Surrogate-model predictions

* wurtzite GaN (P63mc), first-neighbour pair formed by a single N vacancy and the Mg_Ga substitutional defect: surrogate HSE06 (remark: shallow levels aren't counted) +2/0 level relative to the VBM 0.77 eV
* β-Si3N4, missing Si atom beside Hf in place of one Si atom: estimated HSE06 (remark: shallow levels aren't counted) -1/-2 level, VBM-referenced 1.83 eV
* monoclinic ZrO2, nearest-neighbor pair of a Sc atom occupying a Zr site and a Be atom occupying a Zr site: surrogate HSE06 (remark: shallow levels aren't counted) +1/0 ionization level above the VBM 0.72 eV
* 2H-WSe2 (P63/mmc), C at a site normally held by W with the Na_i defect as its nearest neighbour: ML-predicted HSE06 (remark: shallow levels aren't counted) ε(+1/0) referenced to the valence band edge 0.14 eV
* ferroelectric orthorhombic HfO2, one Lu atom in place of a host Hf atom and La occupying one Hf site side by side: ML-estimated HSE06 (remark: shallow levels aren't counted) thermodynamic charge transition level (+1/0) from the valence band 0.65 eV
* α-Al2O3 (R-3c), Ga on Al's site next to N on O's site: ML-estimated HSE06 (remark: shallow levels aren't counted) location of ε(+3/+1) above the valence band edge 1.05 eV
* sinoite (Si2N2O), nearest-neighbor pair of Te in place of one O atom and a Mg atom occupying a Si site: ML-estimated HSE06 (remark: shallow levels aren't counted) thermodynamic charge transition level (+1/0) from the valence band 2.13 eV
* bulk hexagonal BN, first-neighbour pair formed by one C atom in place of a host B atom and an extra Fe atom between lattice sites: estimated HSE06 (remark: shallow levels aren't counted) transition level above valence band (+1/0) 3.25 eV
* gallium monoarsenide (GaAs), pair made of interstitial Mn and interstitial vanadium: ML-estimated HSE06 (remark: shallow levels aren't counted) (+1/0) donor level above the valence band 1 eV
* wurtzite AlN (P63mc), nearest-neighbor pair of a P atom occupying a N site and a Ge atom occupying an Al site: ML-predicted HSE06 (remark: shallow levels aren't counted) E(+2/+1) − E_VBM 0.19 eV
* quartz-type GeO2, P occupying one Ge site directly beside the B-on-Ge substitution: surrogate HSE06 (remark: shallow levels aren't counted) transition level above valence band (+1/0) 1.01 eV
* zinc-blende GaP (F-43m), vacant Ga site beside C substituting for P: surrogate HSE06 (remark: shallow levels aren't counted) -1/-2 charge-state transition energy above the VBM 0.92 eV
* HfZrO4 (Pc), first-neighbour pair formed by the O monovacancy and substitutional As on the Hf site, an ordered alloy: ML-predicted HSE06 (remark: shallow levels aren't counted) transition level above valence band (+3/+1) 2.92 eV
* α-quartz SiO2, F_O-C_i pair: surrogate HSE06 (remark: shallow levels aren't counted) +1/0 level relative to the VBM 3.63 eV
* zinc-blende CdTe, C at a Te site paired with a C_Te substitution: surrogate HSE06 (remark: shallow levels aren't counted) transition level above valence band (+2/0) 0.06 eV
* bixbyite Y2O3, H_i defect immediately neighbouring the C interstitial: ML-predicted HSE06 (remark: shallow levels aren't counted) (-1/-3) level measured from the valence band maximum 4.53 eV
* bixbyite In2O3, C on the O sublattice next to O at an interstitial site: estimated HSE06 (remark: shallow levels aren't counted) +4/+2 ionization level above the VBM 1.83 eV
* wurtzite ZnO, Ti on Zn's site next to interstitial Li: estimated HSE06 (remark: shallow levels aren't counted) +3/+2 level relative to the VBM 1.86 eV
* rhombohedral LaAlO3, Ti occupying one Al site adjacent to the F_O substitutional defect: surrogate HSE06 (remark: shallow levels aren't counted) +1/0 charge-state transition energy above the VBM 5.31 eV
* InGaZnO4 (P2/m), Be on Zn's site next to Zn on Ga's site, an ordered alloy: surrogate HSE06 (remark: shallow levels aren't counted) transition level above valence band (0/-1) 0.8 eV